Machine-learning estimates, not calculations

| compound | functional | interfacial work of separation [J/m^2] |
|---|---|---|
| Pm-3m TmTl(110) on P63/mmc AlTi4N3(0001) | ML-predicted r²SCAN+rVV10 | 3.11 |